ML-r2SCAN+rVV10 gives BiY₂O₅ in P2₁/m, no. 11 a predicted least direct gap of 0.88 eV. ML-HSE06 hybrid DFT gives TiPb₂Ba₃O₉ in P3̄m1, no. 164 a predicted least direct gap of 1.87 eV. ML-HSE06 hybrid DFT gives RbHCl₂ in R3̄m, no. 166 a predicted least direct gap of 6.84 eV. ML-HSE06 hybrid DFT gives C₂₈H₄₀NiS₂V₂ in P1̄, no. 2 a predicted least direct gap of 2.80 eV.